Machine-learning estimates, not calculations

When a complex of Hf at a Mo site and a C_i interstitial in 2H-MoS2 (P63/mmc) is calculated with estimated HSE06, the fixed-charge binding energy (q = 0) is 2.06 eV.

When the nearest-neighbour configuration of the Y-on-Hf substitution and S occupying one O site in o-HfO2 (Pca21) is calculated with surrogate HSE06, the pair binding energy (S_O(+6) + Y_Hf(-1) → S_O–Y_Hf(+5)) is 1.32 eV.

We ran estimated HSE06 on Y on the Ge site beside Si in place of one Ge atom in α-quartz GeO2 (remark: shallow levels aren't counted) and found that its 0/-1 level, VBM-referenced is 1.95 eV.

We ran ML-HSE06 on the I_O-Be_i complex in tetragonal SrTiO3 and found that its charge-neutral pair binding energy is -0.11 eV.

We ran ML-predicted HSE06 on a nearest-neighbor pair of a F interstitial and Se in place of one O atom in bixbyite In2O3 (remark: shallow levels aren't counted) and found that its transition level above valence band (+1/-1) is 1.85 eV.

We ran ML-estimated r2SCAN on Cu in interstitial configuration [+2] in wurtzite GaN and found that its migration barrier is 0.83 eV.

When Mg_int carrying total charge +2 in SiC (4H) is calculated with ML-r2SCAN, the rate-limiting migration barrier is 2.46 eV.

When the O-on-N substitution next to interstitial Fe in β-Si3N4 (P63/m) is calculated with surrogate HSE06, the binding energy (positive if they attract) (between neutral defects) is 1.34 eV.

When the Hf_Al substitutional defect and Ba substituting for Al on neighbouring sites in alpha-Al2O3 (R-3c) is calculated with ML-HSE06, the charge-conserving binding energy for Ba_Al(-1) + Hf_Al(0) → Ba_Al–Hf_Al(-1) is 0.47 eV.

When a single Ga atom replacing O as a nearest neighbour of substitutional N on the O site in cubic Y2O3 (Ia-3) is calculated with ML-estimated HSE06, the pair binding energy (Ga_O(-1) + N_O(-1) → Ga_O–N_O(-2)) is 0.09 eV.

When Ge on La's site next to Sb on La's site in hexagonal La2O3 (P-3m1) is calculated with estimated HSE06, the equilibrium binding energy at mid-gap is 0.35 eV.

We ran surrogate r2SCAN on the La_Si-V_Si pair with charge 0 in silicon and found that its migration barrier is 2.89 eV.

When a nearest-neighbor pair of a Mn interstitial and a Sb_Ga substitution in β-Ga2O3 is calculated with ML-HSE06 (remark: shallow levels aren't counted), the +2/+1 thermodynamic level (from VBM) is 2.89 eV.

We ran estimated r2SCAN on interstitial Mn in charge state +1 in GaP (F-43m) (zinc-blende) and found that its migration barrier is 0.79 eV.

When Zr substituting for Sc beside a Ga atom occupying a Sc site in cubic Sc2O3 (Ia-3) is calculated with surrogate HSE06, the stabilization energy of the pair in Ga_Sc(0) + Zr_Sc(+1) → Ga_Sc–Zr_Sc(+1) is 0.12 eV.

We ran ML-HSE06 on the P_Ge-S_Ge pair in germanium and found that its binding energy for P_Ge(+1) + S_Ge(0) + 2 e⁻ → P_Ge–S_Ge(-1) is 0.94 eV.

We ran ML-HSE06 on Fe on the Al sublattice and Be substituting for Al on neighbouring sites in wurtzite AlN (P63mc) and found that its pair binding energy (Be_Al(-1) + Fe_Al(0) → Be_Al–Fe_Al(-1)) is 0.11 eV.

When a single In atom replacing Ga as a nearest neighbour of an extra Cr atom between lattice sites in ZB GaAs is calculated with estimated HSE06, the pair binding energy for a Fermi level at the conduction band's bottom is 0.08 eV.

When substitutional Cd on the B site next to Mg substituting for B in cubic BN is calculated with surrogate HSE06, the Fermi-level-dependent binding energy at the valence band's top is 0.91 eV.

When a Ca atom occupying a Zr site paired with Re at a Zr site in monoclinic ZrO2 is calculated with surrogate HSE06 (remark: shallow levels aren't counted), the position of the 0/-1 level above the VBM is 3.21 eV.

When Cu occupying one Hf site as a nearest neighbour of a single Si atom replacing Zr in HfZrO4 (Pc) (an ordered alloy) is calculated with surrogate HSE06 (remark: shallow levels aren't counted), the transition level above valence band (-2/-3) is 2.87 eV.

We ran ML-estimated HSE06 on an extra, interstitial H atom beside substitutional Mn on the Zn sublattice in crystalline InGaZnO4, with Ga and Zn ordered in rows and found that its binding energy of the complex formed via Mn_Zn(+1) + H_i(+1) → Mn_Zn–H_i(+2) is -0.24 eV.

When a missing O atom beside Sc at a Zn site in wurtzite ZnO (P63mc) is calculated with ML-predicted HSE06 (remark: shallow levels aren't counted), the ε(+3/+1) − E_V is 1.19 eV.

When Ag on Ga's site next to interstitial Co in zinc-blende GaSb is calculated with ML-predicted HSE06, the binding energy for E_F pinned at the valence band's top is 0.39 eV.